ML-HSE06 + SOC gives the MgSTe (Te content 68.75%)–ZnMgTe (Zn content 31.25%) heterointerface grown on AlP(110) (remark: this method failed a lab check) an electron barrier from MgS0.3125Te0.6875 into Zn0.3125Mg0.6875Te of 0.1 eV.

ML-HSE06 + SOC predicts that the GaAsSb (Sb content 87.5%)–AlAsSb (Sb content 81.25%) heterointerface grown on InP(001) (remark: this method failed a lab check) has an electron barrier from GaAs0.125Sb0.875 into AlAs0.1875Sb0.8125 of 0.0 eV.